Estimates, from a fitted model

For each compound: ML-estimated isotropic shear modulus [GPa]; ML-estimated melting point T_m [K]; ML-estimated Young's modulus [GPa]
Mo2PbC is 62, 1713, 160
Cd4Ru is 34.8, 946, 90
RbReAs2O7 is 18.9, 966, 48
Rb3ScI3Br3 is 6.2, 883, 16
SrNd2Ga2O7 is 82, 1861, 200
YTlTeS is 22.5, 1483, 57
Pr0.2La0.8B5.87 is 123, 2953, 290
CaCd2 is 22.3, 972, 56
ordered Ca0.5Sr0.5O is 68, 2662, 170
TaOs0.0497Ru0.9443 is 89, 2544, 240
SrMn4Al8 is 64, 1443, 150
hexagonal SiC1.017B0.006Te0.009 (P6_3mc) is 176, 2608, 410
CdGaAsSe is 27.9, 1341, 73
Fe3O is 45.0, 1360, 130
Mn5Nb2Rh is 82, 1714, 210
Y16TiBe12Cu14 is 31.3, 1153, 80
CaMg(GeO3)2 is 62, 1675, 150
pyrochlore O7Tb2Zr2 is 91, 2512, 230
ScAg11Br2O6 is 16.2, 1139, 44
Sr3WO5Cl2 is 25.4, 1582, 65
BaNaF3 is 30.8, 1278, 74
Cu2GeH2S5 is 22.0, 816, 57
Ti6AlSiIr4 is 92, 2051, 240
FeAlB is 111, 1596, 270